These calculated values have been blurred a little, so none is exact

3C-CSi (F4̄3m, no. 216), vanadium substituting for Si | approximate HSE06 | trap level Et − Ev (0/1+): 1.35 eV
HfZrO4 (Pc), nearest-neighbour configuration of a single H interstitial and the Ta-on-Hf substitution, an ordered alloy | approximate HSE06 (remark: some electrons of Ta_Hf–H_i(-5) may be the host's own; Ta_Hf–H_i(-5) may not be converged; some electrons of Ta_Hf–H_i(-6) may be the host's own; Ta_Hf–H_i(-6) may not be converged; the host may rearrange around Ta_Hf–H_i(-6)) | -5/-6 thermodynamic level (from VBM): 5.7 eV
h-BN, nearest-neighbour pair of the O-on-N substitution and Al on the B sublattice | approximate HSE06 | 0/-1 charge-state transition energy above the VBM: 3.91 eV
bixbyite In2O3 (Ia-3), V_O vacancy next to a H_i interstitial | approximate HSE06 (remark: the atom fills the vacancy) | ε(+3/+1) − E_V: 2.5 eV